| Crystal | Symmetry | Theory | Bulk modulus [GPa] |
|---|---|---|---|
| Sc₄ZrNi₂Bi | I4/mcm | ML-DFT-r2SCAN | 84 |